Surrogate-model predictions

Crystal, Functional, Remark, Work per unit area to separate the interface into two free surfaces [J/m2]
P4/mbm Nb3B2(100) on I41/amd ZrSiO4(100), ML-r2SCAN+rVV10, this method failed a lab check: work of separation, 2.15
tetragonal platinum manganese (101)/tetragonal calcium hydride bromide (001) interface, ML-r2SCAN+rVV10, this method failed a lab check: work of separation, 0.31
Pm-3m YPd3(100) on Fd-3m SrPd2(110), ML-r2SCAN+rVV10, -, 2.65
cubic V₃Sn(110)/orthorhombic red lead (100) interface, ML-r2SCAN+rVV10, this method failed a lab check: work of separation, 4.67